Estimates from a network trained on simulations for materials that may not exist (not first-principles results).

| Compound | Space group | Case | Functional | Remark | Trap level E$_{t}$ − E$_{v}$ (−1/0) [eV] |
|---|---|---|---|---|---|
| trigonal WMoSeS$_{3}$ | P3m1 | Ta incorporated on the Mo sublattice | ML-r2SCAN with HSE06 band edges | further charges may be stable | 0.06 |
| monoclinic Ag$_{2}$CdSnO$_{3}$S | Cm | Nd incorporated on the Sn sublattice | ML-HSE06 | further charges may be stable; 4f levels left out | 0.26 |
| tetragonal lutetium niobium oxide LuNbO$_{4}$ | I4$_{1}$/a | interstitial H | ML-DD-RSH-CAM | further charges may be stable | 5.26 |
| rhombohedral Ba$_{2}$Mg(BO$_{3}$)$_{2}$ | R-3m | Hf incorporated on the B sublattice | ML-r2SCAN with HSE06 band edges | further charges may be stable | 4.78 |
| hexagonal ordered Cd$_{0.2}$Zn$_{0.8}$S | P6$_{3}$mc | S-on-Cd antisite | ML-DD-RSH-CAM | further charges may be stable | 2.38 |
| CaYAgTe3 | Cmcm | interstitial H | ML-r2SCAN+rVV10 with HSE06 band edges | further charges may be stable | 0.67 |
| monoclinic barium bismuth oxide BaBi$_{2}$O$_{4}$ | C2/m | K incorporated on the Ba sublattice | ML-r2SCAN+rVV10 with HSE06 band edges | further charges may be stable | 0.81 |
| TmOF | R-3m | O vacancy | ML-HSE06 | further charges may be stable; 4f levels left out | 6.26 |
| monoclinic Cu$_{2}$B$_{2}$SeS$_{3}$ | C2 | N incorporated on the Se sublattice | ML-HSE06 | further charges may be stable | 0.08 |
| monoclinic lanthanum zinc platinum oxide La$_{2}$ZnPtO$_{6}$ | P2$_{1}$/c | C incorporated on the O sublattice | ML-HSE06 | further charges may be stable | 2.15 |
| hexagonal scandium aluminum carbide ScAl$_{3}$C$_{3}$ | P6$_{3}$/mmc | Mg incorporated on the Al sublattice | ML-HSE06 | further charges may be stable | 0.00 |
| AgCaP | P4/nmm | Ca on P's site | ML-r2SCAN with HSE06 band edges | further charges may be stable | 0.39 |